# Predictions of a model fitted to DFT

[ML-r²SCAN+rVV10 with HSE06 band edges] Mo16S31 [R3m], S vacancy (remark: further charges may be stable): (+/0) defect level above the top of the valence band = 0.36 eV